Learned estimates of DFT results (not simulated directly)

Q: What does ML-HSE06 + spin-orbit coupling give for an In0.4375Al0.5625As0.75P0.25/AlP heterostructure on a (001) GaAs substrate (remark: this method failed a lab check)?
A: The VBM of the first layer relative to the second layer is 0.61 eV.

Task: estimate the ML-r2SCAN result for the (101) surface of BiAlS3 (space group Pnma) (from the bulk band edges).
Answer: ionisation energy 6.02 eV

Task: estimate the ML-r2SCAN result for CaLaGe3 (space group Fddd, no. 70).
Answer: heat of formation -0.72 eV per atom

Task: estimate the ML-r2SCAN+rVV10 result for amorphous indium zinc tin oxide (In0.53Zn0.27Sn0.2O1.465) (remark: a learned potential made the glass).
Answer: ΔE_form -1.72 eV per atom

Task: estimate the ML-r2SCAN result for magnesium in platinum at 400 K.
Answer: grain-boundary segregation free energy ΔG_seg -0.02 eV

Q: What does ML-r2SCAN give for ScSnF7(001) surface (space group P2_1/c, no. 14)?
A: The surface energy is 0.57 J m⁻².

Task: estimate the ML-r2SCAN result for LiN3 (space group R-3m, no. 166) (remark: without LO-TO splitting).
Answer: maximum zone-center phonon frequency (no LO-TO splitting) 2249 cm-1

Q: What does ML-r2SCAN give for Sc3WIn(20-1) surface (space group C2/m, no. 12)?
A: The work function Φ is 3.56 eV.

Task: estimate the ML-r2SCAN result for amorphous Ni–Ta (73 at.% Ni and 27 at.% Ta) (remark: a learned potential made the glass).
Answer: ΔE_form -0.14 eV per atom

Task: estimate the ML-G0W0 with spin-orbit coupling result for Gd4NiHf2O12 (space group P1).
Answer: estimated bandgap 2.57 eV

Q: What does ML-r2SCAN with HSE06 band edges give for the Ti3Ga/N-terminated diamond(110) contact (remark: this method failed a lab check)?
A: The n-type barrier height is 2.75 eV.

Q: What does ML-r2SCAN give for amorphous Ni–Ti–B (84 at.% Ni, 8 at.% Ti and 8 at.% B) (remark: a learned potential made the glass)?
A: The ΔE_form is -0.06 eV per atom.